Machine-learning estimates for real and hypothetical materials:

We ran an ML model of a dielectric-dependent hybrid + spin-orbit coupling on the KxAg1−xTaO3 (x = 0.5)/NaSbO3 heterojunction grown on KTa0.5Sb0.5O3(001) (remark: this method failed a lab check) and found that its electron barrier from the first layer into the second is -1.38 eV.
We ran an ML model of a dielectric-dependent hybrid + spin-orbit coupling on Sr0.5Ca0.5SnO3/BiGa0.25Sc0.75O3 on SrTiO3(001) (remark: this method failed a lab check) and found that its electron barrier from the first layer into the second is 0.26 eV.
When the PbSnxTi1−xO3 (x = 0.5)/BaxSr1−xTiO3 (x = 0.5) heterojunction grown on NdGaO3(001) is calculated with an ML model of a dielectric-dependent hybrid + spin-orbit coupling (remark: this method failed a lab check), the electron barrier from the first layer into the second is -0.47 eV.
When the PbZrO3/CaSnO3 heterojunction grown on SrSnO3(001) is calculated with an ML model of a dielectric-dependent hybrid + spin-orbit coupling (remark: this method failed a lab check), the electron barrier from the first layer into the second is -0.29 eV.
We ran an ML model of a dielectric-dependent hybrid + spin-orbit coupling on the Sr0.5Pb0.5Sn0.75Ti0.25O3/La0.5Bi0.5In0.5Lu0.5O3 heterojunction grown on SrTiO3(001) (remark: this method failed a lab check) and found that its electron barrier from the first layer into the second is 0.35 eV.
When the KNbO3/BaxCa1−xZrO3 (x = 0.5) heterojunction grown on LaLuO3(001) is calculated with an ML model of a dielectric-dependent hybrid + spin-orbit coupling (remark: this method failed a lab check), the electron barrier from the first layer into the second is 2.28 eV.
When the BaZrO3/CaSnO3 heterojunction grown on Ba0.5Pb0.5HfO3(001) is calculated with an ML model of a dielectric-dependent hybrid + spin-orbit coupling (remark: this method failed a lab check), the electron barrier from the first layer into the second is -1.38 eV.
We ran an ML model of a dielectric-dependent hybrid + spin-orbit coupling on Ca0.5Pb0.5Zr0.25Hf0.75O3/La0.5Bi0.5Sc0.5Lu0.5O3 on PrScO3(001) (remark: this method failed a lab check) and found that its electron barrier from the first layer into the second is -0.73 eV.
We ran an ML model of a dielectric-dependent hybrid + spin-orbit coupling on the β-(InxGa1−x)2O3 (x = 0.125)/β-Al0.25In0.25Ga1.5O3 heterojunction grown on β-Al0.75Ga1.25O3(001) (remark: this method failed a lab check) and found that its electron barrier from the first layer into the second is 0.18 eV.
When the β-AlGaO3/β-AlInxGa1−xO3 (x = 0.5) heterojunction grown on β-Al0.75Ga1.25O3(010) is calculated with an ML model of a dielectric-dependent hybrid + spin-orbit coupling (remark: this method failed a lab check), the electron barrier from the first layer into the second is -1.20 eV.
When LaScO3/K0.5Ag0.5Ta0.25Sb0.75O3 on Ba0.5Pb0.5ZrO3(001) is calculated with an ML model of a dielectric-dependent hybrid + spin-orbit coupling (remark: this method failed a lab check), the electron barrier from the first layer into the second is -3.70 eV.
When the LaScO3/CaZrxHf1−xO3 (x = 0.75) heterojunction grown on SrTiO3(001) is calculated with an ML model of a dielectric-dependent hybrid + spin-orbit coupling (remark: this method failed a lab check), the electron barrier from the first layer into the second is -0.51 eV.
When Sr0.5Ca0.5TiO3/K0.5Ag0.5NbO3 on SrZrO3(001) is calculated with an ML model of a dielectric-dependent hybrid + spin-orbit coupling (remark: this method failed a lab check), the electron barrier from the first layer into the second is -0.56 eV.
We ran an ML model of a dielectric-dependent hybrid + spin-orbit coupling on the NaTaxNb1−xO3 (x = 0.25)/KTaxNb1−xO3 (x = 0.5) heterojunction grown on BaTiO3(001) (remark: this method failed a lab check) and found that its electron barrier from the first layer into the second is -0.08 eV.
We ran an ML model of a dielectric-dependent hybrid + spin-orbit coupling on BaSnO3/YInO3 on SrZrO3(001) (remark: this method failed a lab check) and found that its electron barrier from the first layer into the second is 2.07 eV.
We ran an ML model of a dielectric-dependent hybrid + spin-orbit coupling on the PbZrxSn1−xO3 (x = 0.25)/SrHfxSn1−xO3 (x = 0.75) heterojunction grown on BaHf0.75Sn0.25O3(001) (remark: this method failed a lab check) and found that its electron barrier from the first layer into the second is 2.03 eV.
We ran an ML model of a dielectric-dependent hybrid + spin-orbit coupling on β-Al0.25In1.75O3/β-Al1.5In0.5O3 on β-Al0.75In0.5Ga0.75O3(010) (remark: this method failed a lab check) and found that its electron barrier from the first layer into the second is 1.76 eV.
When the BaxPb1−xSnO3 (x = 0.5)/SrZrxHf1−xO3 (x = 0.75) heterojunction grown on SrTiO3(001) is calculated with an ML model of a dielectric-dependent hybrid + spin-orbit coupling (remark: this method failed a lab check), the electron barrier from the first layer into the second is 2.23 eV.
When the β-AlxIn1−xGaO3 (x = 0.75)/β-(AlxGa1−x)2O3 (x = 0.625) heterojunction grown on β-Al1.25In0.25Ga0.5O3(001) is calculated with an ML model of a dielectric-dependent hybrid + spin-orbit coupling (remark: this method failed a lab check), the electron barrier from the first layer into the second is 0.72 eV.
When β-Al0.75In0.25GaO3/β-Al1.25Ga0.75O3 on β-In0.25Ga1.75O3(001) is calculated with an ML model of a dielectric-dependent hybrid + spin-orbit coupling (remark: this method failed a lab check), the electron barrier from the first layer into the second is 0.58 eV.
When the β-(AlxGa1−x)2O3 (x = 0.625)/β-Al1.25In0.25Ga0.5O3 heterojunction grown on β-Ga2O3(001) is calculated with an ML model of a dielectric-dependent hybrid + spin-orbit coupling (remark: this method failed a lab check), the electron barrier from the first layer into the second is -0.43 eV.
When the KTaO3/LaAlxIn1−xO3 (x = 0.75) heterojunction grown on K0.5Ag0.5NbO3(001) is calculated with an ML model of a dielectric-dependent hybrid + spin-orbit coupling (remark: this method failed a lab check), the electron barrier from the first layer into the second is 2.58 eV.
When Sr0.5Pb0.5SnO3/SrZrO3 on BiScO3(001) is calculated with an ML model of a dielectric-dependent hybrid + spin-orbit coupling (remark: this method failed a lab check), the electron barrier from the first layer into the second is 1.58 eV.
We ran an ML model of a dielectric-dependent hybrid + spin-orbit coupling on SrZr0.75Hf0.25O3/CaSnO3 on SrTiO3(001) (remark: this method failed a lab check) and found that its electron barrier from the first layer into the second is -1.25 eV.
When the β-(InxGa1−x)2O3 (x = 0.125)/β-(AlxIn1−x)2O3 (x = 0.75) heterojunction grown on β-Al0.75In0.5Ga0.75O3(001) is calculated with an ML model of a dielectric-dependent hybrid + spin-orbit coupling (remark: this method failed a lab check), the electron barrier from the first layer into the second is 0.94 eV.
When AgTaO3/KTa0.5Sb0.5O3 on KNbO3(001) is calculated with an ML model of a dielectric-dependent hybrid + spin-orbit coupling (remark: this method failed a lab check), the electron barrier from the first layer into the second is 0.72 eV.
We ran an ML model of a dielectric-dependent hybrid + spin-orbit coupling on the BaTiO3/NaTaO3 heterojunction grown on GdScO3(001) (remark: this method failed a lab check) and found that its electron barrier from the first layer into the second is 0.49 eV.
When the KxAg1−xTaO3 (x = 0.5)/NaTaO3 heterojunction grown on SrTiO3(001) is calculated with an ML model of a dielectric-dependent hybrid + spin-orbit coupling (remark: this method failed a lab check), the electron barrier from the first layer into the second is 0.33 eV.
When the β-(InxGa1−x)2O3 (x = 0.125)/β-Al0.25In0.25Ga1.5O3 heterojunction grown on β-Al0.5In0.5GaO3(010) is calculated with an ML model of a dielectric-dependent hybrid + spin-orbit coupling (remark: this method failed a lab check), the electron barrier from the first layer into the second is 0.20 eV.
When K0.5Na0.5Ta0.5Nb0.5O3/K0.5Na0.5NbO3 on LaScO3(001) is calculated with an ML model of a dielectric-dependent hybrid + spin-orbit coupling (remark: this method failed a lab check), the electron barrier from the first layer into the second is -0.30 eV.
We ran an ML model of a dielectric-dependent hybrid + spin-orbit coupling on the LaxY1−xScO3 (x = 0.5)/NaSbO3 heterojunction grown on KTa0.5Nb0.5O3(001) (remark: this method failed a lab check) and found that its electron barrier from the first layer into the second is -3.98 eV.
We ran an ML model of a dielectric-dependent hybrid + spin-orbit coupling on the AgNbO3/KNbxSb1−xO3 (x = 0.5) heterojunction grown on LSAT(001) (remark: this method failed a lab check) and found that its electron barrier from the first layer into the second is 1.47 eV.